| Crystal | Space group | Method | Valence-band hole effective mass [m0] |
|---|---|---|---|
| Ba2GaNbO6 | Fm-3m | ML-r²SCAN | 2.03 |